Estimates, from a fitted model

Each compound, then its ML-estimated band gap [electron volts]
KHoS2O8 is 7.52
Ba6Sc4B14O33 [#2] is 5.08
CsBa4Cr4GaS12 is 1.51
Y3Fe4.92Cr0.08O12 is 1.96
Si5S8 is 3.29
Ba8Tm12Al10O41 is 5.63
Cs4Hg0.25Ni0.75Se4HO0.5 is 1.26
ScInS3 is 2.11
MgCd4Te5 is 1.84
BaZnGeO4 (barium zinc germanate) is 4.89
CsHoGeSe4 is 2.21
ZnGa2S0.01Se3.99 is 2.43
K2Zn3(SnSe4)2 is 1.97
Mg2AgFeSe4 is 1.42
HoVSe2O8 is 2.61
Ba3Ho2P4Sb0.4S15.6 [Pbcn] is 2.98